Surrogate-model predictions

{"compound": "zircon-type HfSiO4 (110) on tetragonal Rb2HgO2 (001)", "method": "surrogate r2SCAN+rVV10", "separation work [J/m2]": 0.29}
{"compound": "Fm-3m CoSi2(110) on P4/nmm BiOBr(001)", "method": "surrogate r2SCAN+rVV10", "remark": "this method failed a lab check: work of separation", "separation work [J/m2]": 0.33}
{"compound": "orthorhombic CaBr2 (010) on hexagonal InGaO3 (10-12)", "method": "surrogate r2SCAN+rVV10", "separation work [J/m2]": 0.95}
{"compound": "CrB-type NiB (110) on chalcopyrite MgGeAs2 (001)", "method": "surrogate r2SCAN+rVV10", "remark": "this method failed a lab check: work of separation", "separation work [J/m2]": 2.05}
{"compound": "CrSi2-type NbGe2 (0001) on P-Ti3AlC (100)", "method": "surrogate r2SCAN+rVV10", "separation work [J/m2]": 3.68}
{"compound": "3C-Ag (100) on rhombohedral KSmS2 (0001)", "method": "surrogate r2SCAN+rVV10", "remark": "this method failed a lab check: work of separation", "separation work [J/m2]": 0.25}
{"compound": "P-3m1 Zr5Te6(10-10) on Pnma PtSi(011)", "method": "surrogate r2SCAN+rVV10", "separation work [J/m2]": 1.41}
{"compound": "α-V3S (100) on L12 ThRh3 (100)", "method": "surrogate r2SCAN+rVV10", "separation work [J/m2]": 4.58}
{"compound": "tetragonal BiOF (001) on monoclinic Ba2TiO4 (001)", "method": "surrogate r2SCAN+rVV10", "separation work [J/m2]": 0.59}
{"compound": "cubic PmPo (100) on rhombohedral Y2C (0001)", "method": "surrogate r2SCAN+rVV10", "separation work [J/m2]": 1.65}
{"compound": "cubic GaP (110) on cubic K2SiF6 (111)", "method": "surrogate r2SCAN+rVV10", "separation work [J/m2]": 0.19}
{"compound": "cubic FeRh (110) on cubic Ti2C (110)", "method": "surrogate r2SCAN+rVV10", "separation work [J/m2]": 3.77}
{"compound": "Bi (0001) on a TiB (101) substrate", "method": "surrogate r2SCAN+rVV10", "remark": "this method has passed no lab check, and failed one on pairs that react", "ideal work of separation (W_sep) [J/m2]": 1.54}
{"compound": "cubic TaN (100) on cubic KZnF3 (100)", "method": "surrogate r2SCAN+rVV10", "remark": "this method failed a lab check: work of separation", "separation work [J/m2]": 1.46}
{"compound": "tetragonal TaP (103) on hexagonal CdSe (10-10)", "method": "surrogate r2SCAN+rVV10", "remark": "this method failed a lab check: work of separation", "separation work [J/m2]": 0.66}
{"compound": "hexagonal ZnO (11-20) on monoclinic InGa3N4 (010) [wurtzite (11-20)]", "method": "surrogate r2SCAN+rVV10", "separation work [J/m2]": 3.22}